Rough figures, taken from calculations and perturbed at random

## alpha-gallium(III) nitride, (Be<sub>Ga</sub> + Mn<sub>Ga</sub>) complex
approximate hybrid DFT (HSE06) results
transition level ε(-/2-) measured down from the CBM: 1.22 eV

## monoclinic HfO2 (P21/c), In on Hf's site next to interstitial Cu
approximate hybrid DFT (HSE06) results
remark: the host may rearrange around In_Hf–Cu_i(-2)
transition level ε(0/2-) measured from the VBM: 4.92 eV